Formula	Theory	Remark	Young's modulus of elasticity [GPa]
amorphous Al52Ge48 oxynitride with 38% N	ML-r2SCAN+rVV10	a learned potential made the glass	143